formula & functional & VBO (Al$_{4}$C$_{3}$ relative to SiC) [eV] \\
\hline
R-3m Al$_{4}$C$_{3}$(0001)/F-43m SiC(110) junction & ML-r²SCAN+rVV10 with HSE06 band edges & 0.35 \\